Machine-learning estimates, not calculations

ML-r2SCAN+rVV10 run on Ce(001) on Ti₅Si₃(101̄0) (Mn5Si3 type) (remark: this method has passed no lab check, and failed one on pairs that react) finished: W_sep = 2.7 J m-2